Note: every value here is a machine-learned estimate of the named method's result; none was calculated or measured. Some random noise has been added.

System: an interstitial Mn atom added to a vacancy decorated with two In on adjacent substitutional sites in silicon; functional: ML-estimated HSE06; trap binding energy (last interstitial only, all species neutral, positive if trapped): 2.51 eV.
According to ML-estimated r2SCAN, the interfacial segregation energy for S on the Si sublattice located at the Si(110)/IrGa boundary (remark: an idealized interface) equals -2.8 eV.
Checked the ML-estimated r2SCAN best-site segregation energy (interface minus semiconductor interior) for Ag on Ge(111) with Zn on the Ge sublattice at the interface (remark: an idealized interface) and got about -0.2 eV.
The defect binding energy (pair and separate parts all uncharged, positive means bound) for Cu substituting for W and the Ti-on-W substitution in adjacent positions in the monolayer WS2 lattice, according to ML-estimated HSE06, is about 0.87 eV.
